an ML model of the study of a defect (r²SCAN, against HSE06's band edges) predicts that a Co substitutional on Al in AlN (P6_3mc) (remark: further charges may be stable) has a defect formation energy for a midgap Fermi level, minimized over the allowed atomic chemical potentials of 2.35 eV.
ML-r2SCAN meta-GGA gives NdPtGa (Pnma) a plasma frequency ωp of 3.52 eV.
ML-r²SCAN+rVV10 gives amorphous As42Se39Te19 (remark: a learned potential made the glass) a formation energy per atom of 0.02 eV atom⁻¹.
ML-r2SCAN meta-GGA predicts that the HfGa3/ZnO(10-10) contact has an interfacial energy of -0.94 J/m2.